## GdTaO$_{4}$ (11-1)/ScTaO$_{4}$ (010) stack
ML-r2SCAN+rVV10 results
remark: this method failed a lab check
work of separation: 1.86 J/m²

## amorphous Zr$_{0.63}$Sr$_{0.37}$O$_{0.68}$N$_{0.63}$
ML-DFT (r2SCAN) results
remark: a learned potential made the glass
DC dielectric constant: 20.5

## amorphous Se$_{44}$Ag$_{34}$As$_{22}$
ML-DFT (r2SCAN) results
remark: a learned potential made the glass
DC dielectric constant: 20.4

## CaZn2Cl6 (C2/m)
ML-r2SCAN+rVV10 results
effective mass of a hole (m*$_{h}$): 2.36 m_0

## MgHg2Se3 (Imm2), Nd on Hg's site, in the growth that favours it most
ML-r2SCAN+rVV10 with HSE06 band edges results
remark: further charges may be stable
formation energy with the Fermi level at midgap: 0.84 eV

## Tm12Cd9CoRu2 (I4mm)
ML-DFT (r2SCAN) results
unscreened plasma frequency: 2.86 eV

## Ba2FeGe18P24 (C2/c)
ML-hybrid DFT (HSE06) results
predicted band gap: 1.30 eV

## orthorhombic Zr$_{4}$VRuPt$_{2}$ (No. 44)
ML-DFT (r2SCAN) results
bulk modulus B: 160 GPa

## ML MoSSe (Se side down)/Fe (110) interface
ML-r2SCAN+rVV10 with HSE06 band edges results
remark: this method failed a lab check
electron injection barrier: 0.91 eV

## monoclinic K$_{2}$NbTl$_{2}$MoCl$_{10}$ (No. 11)
ML-r2SCAN+U results
E$_{f}$: -1.58 eV per atom

## amorphous Al86Ni14 oxide
ML-r2SCAN+rVV10 results
remark: a learned potential made the glass
mass density (ρ): 3.41 g/cm^3

## monoclinic hafnia (HfO$_{2}$) (No. 14), point defect Ti$_\text{Hf}$
ML-PBE0 results
remark: further charges may be stable
trap level E$_{t}$ − E$_{v}$ (0/-1): 4.06 eV